Rough figures, taken from calculations and perturbed at random

[approximate HSE06] bixbyite indium oxide, Ga_{In}-Ge_{In} pair: binding energy of the complex for Fermi level at the host's own trapped hole's level (energy cost of separating the pair) = -0.08 eV
[approximate HSE06] zinc-blende GaAs (F-43m), C on As's site next to Cu on Ga's site: binding energy of the complex for EF = Ev + Eg/2 (energy cost of separating the pair) = -0.71 eV
[approximate HSE06] monoclinic ZrO2 (P21/c), C on O's site next to Nb on Zr's site (remark: C_O–Nb_Zr(+7) may not be converged; C_O(+6) may not be converged): binding energy of the complex for C_{O} (q = +6) + Nb_{Zr} (q = +1) ⇌ (C_{O}–Nb_{Zr}) (q = +7) (energy cost of separating the pair) = -1.22 eV
[approximate HSE06] CaF2 (Fm-3m), Na on Ca's site next to Na on Ca's site: binding energy of the complex for Na_{Ca} (q = -1) + Na_{Ca} (q = -1) ⇌ (Na_{Ca}–Na_{Ca}) (q = -2) (energy cost of separating the pair) = -0.73 eV
[approximate HSE06] wurtzite aluminum nitride (P63mc), Be_{Al}-Ca_{Al} pair (remark: the host may rearrange around Be_Al–Ca_Al(+1)): binding energy of the complex for Be_{Al} (q = 0) + Ca_{Al} (q = +1) ⇌ (Be_{Al}–Ca_{Al}) (q = +1) (energy cost of separating the pair) = 0.88 eV
[approximate HSE06] monoclinic hafnium oxide (P21/c), Ba_{Hf}-H_{i} pair: binding energy of the complex for n-type limit, EF = Ec (energy cost of separating the pair) = 0.35 eV
[approximate HSE06] BN (F-43m), Be on B's site next to S on N's site: binding energy of the complex for neutral defects (energy cost of separating the pair) = 6.67 eV
[approximate HSE06] alpha-alumina, Mg_{Al}-N_{O} pair: binding energy of the complex for Mg_{Al} (q = -1) + N_{O} (q = +1) ⇌ (Mg_{Al}–N_{O}) (q = 0) (energy cost of separating the pair) = 0.65 eV
[approximate HSE06] wurtzite gallium nitride (P63mc), Al_{Ga}-Al_{Ga} pair: binding energy of the complex for EF = Ev + Eg/2 (energy cost of separating the pair) = 0.18 eV
[approximate HSE06] zinc-blende CdTe (F-43m), Cl on Te's site next to In on Cd's site: binding energy of the complex for Cl_{Te} (q = +1) + In_{Cd} (q = +1) ⇌ (Cl_{Te}–In_{Cd}) (q = +2) (energy cost of separating the pair) = 0 eV
[approximate HSE06] 4H-silicon carbide (P63mc), Cl_{C}-Si_{C} pair: binding energy of the complex for Cl_{C} (q = +1) + Si_{C} (q = 0) ⇌ (Cl_{C}–Si_{C}) (q = +1) (energy cost of separating the pair) = 0.06 eV
[approximate HSE06] monoclinic InGaZnO4 (IGZO) (P2/m), W_{In}-Zn_{Ga} pair, ordered arrangement of the alloy atoms: binding energy of the complex for neutral defects (energy cost of separating the pair) = 1.85 eV